# Machine-learning estimates for real and hypothetical materials (not simulated directly)

Zn2AuAg5 (Pbam); ML-DFT-r2SCAN; CIELAB lightness L*: 92.6
Rh2Ni2Y3Si4 (Immm); ML-DFT-r2SCAN; CIELAB lightness L*: 74.3
Ga3Hf3SiP2 (P-62m); ML-DFT-r2SCAN; CIELAB lightness L*: 78.1
Mo20VBe3Hf (Pmc2_1); ML-DFT-r2SCAN; CIELAB lightness L*: 81.9